Estimated by a model fitted to DFT

o-HfO2 in Pca2_1, lutetium on the hafnium site neighboring carbon on the oxygen site (LuHf–CO)
functional: estimated HSE06
E_bind ((C_O-Lu_Hf)^- from C_O^0 + Lu_Hf^-, energy cost of separating the pair): 0.11 eV

4H-SiC, chlorine on the carbon site neighboring arsenic on the carbon site (ClC–AsC)
functional: estimated HSE06
remark: shallow levels aren't counted
(2+/+) CTL above the VBM: 2.3 eV

α-GaN, gallium vacancy neighboring barium on the gallium site (VGa–BaGa)
functional: ML-predicted HSE06
E_bind ((Ba_Ga-V_Ga)^3- from Ba_Ga^- + V_Ga^2-, energy cost of separating the pair): 0.57 eV